Estimates only: a machine-learned model predicted what each named method would give, and no value below is a calculation or measurement. Some random noise has been added.

Here the complex binding energy (sum of the two neutral formation energies minus that of the neutral pair) for the P_Te substitutional defect as a nearest neighbour of a single N atom replacing Te in zinc-blende CdTe is given by estimated HSE06 as -0.1 eV.
As for Cd substituting for Zr in the first coordination shell of the Mo_Si substitutional defect in zircon, ZrSiO4, the defect-pair binding energy (all species neutral, positive for attraction) with estimated HSE06 comes out at about 3.76 eV.
The estimated HSE06 prediction for the pair binding strength (energy by which the neutral pair lies below its separate neutral constituents) of a single N vacancy in the first coordination shell of the Li-on-Si substitution in Si3N4 is about 5.57 eV.
As for the nearest-neighbour pair of a single Hf atom replacing Ga and one Mo atom in an interstitial position in wurtzite GaN, the binding energy (cost of moving the two defects far apart, all species neutral) with estimated HSE06 comes out at 0.8 eV.
For the nearest-neighbour pair of the Sb-on-O substitution and Br on the O sublattice in LaAlO3 (R-3c), the defect-pair binding energy (all species neutral, positive for attraction) at the estimated HSE06 level of theory is 3.00 eV.
The value we adopt for the estimated HSE06 association energy (energy released on pairing, with all species neutral) of the Ni interstitial in the first coordination shell of an empty C lattice site in SiC (F-43m) is 3.90 eV.
The table lists the estimated HSE06 defect-pair binding energy (all species neutral, positive for attraction) for a vacancy left by a missing Sn atom with substitutional Te on the O site as its nearest neighbour in SnO (P4/nmm) as about 0.9 eV.
We consider an extra F atom between lattice sites next to Pd at a site normally held by Al in Al2O3 (R-3c), for which the estimated HSE06 binding energy (neutral pair relative to its separate neutral parts, positive if bound) is 1.6 eV.
Estimated HSE06 binding energy (energy released when two neutral defects form a neutral pair) for Mg at a site normally held by W and Bi substituting for W side by side in monolayer WS2: 1.0 eV.
For an extra Co atom between lattice sites directly beside Li occupying one Mo site in MoS2 (P63/mmc), the neutral-pair binding energy at the estimated HSE06 level of theory is 2.4 eV.
The estimated HSE06 result for the pair binding strength (energy by which the neutral pair lies below its separate neutral constituents) of the Cd-on-Zn substitution as a nearest neighbour of Pd at a site normally held by Zn in wurtzite ZnO is about 1.3 eV.
For a single Cu interstitial and the Cd-on-Ca substitution in adjacent positions in the CaF2 lattice, the estimated HSE06 complex binding energy (sum of the two neutral formation energies minus that of the neutral pair) is 1.26 eV.
The value we adopt for the estimated HSE06 neutral-pair binding energy (positive when the pair is more stable than its separate neutral parts) of Cr on the In sublattice and the Ru_i defect in adjacent positions in the InGaAs2 lattice is 1.0 eV.
